Estimates, from a fitted model

For each compound: ML-estimated fundamental band gap [eV]; ML-estimated melting point [kelvins]; ML-estimated formation enthalpy [eV/atom]; ML-estimated high-frequency dielectric constant
AlBr0.15Cl2.85 6.54 436 -1.81 2.87
H4C0.6Se1.4SO 3.45 380 -0.38 3.28
TiTlS1.5Te0.5 0.75 1223 -1.02 12.1
SrTlPrSe3 1.99 1440 -1.75 6.8
CdGa4O7 4.19 1864 -2.11 3.30
KBiPS4 2.06 900 -0.67 6.0
YSbO4 4.29 2086 -2.70 3.76
Ta2CdSiS1.46Se2.54 1.14 1504 -0.82 10.6
NdCd3P3 0.81 1307 -0.61 12.4
BaHfAs0.3P1.7 0.55 2068 -1.32 10.2
K0.06Sr2Li0.94SbO6 4.20 1778 -2.46 3.39
PtS1.5Se0.5 0.86 1239 -0.38 15.5
EuAlAgS3 2.35 1354 -1.46 5.2
BaCoReO6 1.28 1415 -2.01 4.54
Sn15Na0.3H9.7S2 1.35 514 0.00 9.9
Ba2CoH2Se2O2 2.09 1160 -1.68 4.53
Ba0.08Ca1.92MnAg1.86Se2N2 0.85 1304 -0.81 9.3
LiEuFeS3 1.14 1282 -1.46 7.3
Na2ZnSiS4 3.83 1147 -1.17 4.21
Ge0.07Sn0.93O 1.64 1090 -1.45 6.4
Ge0.97MoO8Si0.03Y2 3.63 1782 -2.90 4.15
CaGe6O8 3.15 1104 -1.78 4.57
W0.75Mo0.25S2Cl12 2.30 374 -0.57 4.16
Mo0.3Mn0.7O2 1.38 1649 -1.95 7.1